Machine-learning estimates, not calculations

monoclinic ZrO2, Hf occupying one Zr site adjacent to an extra Co atom between lattice sites | surrogate HSE06 (remark: shallow levels aren't counted) | transition level above valence band (+2/+1) 2.68 eV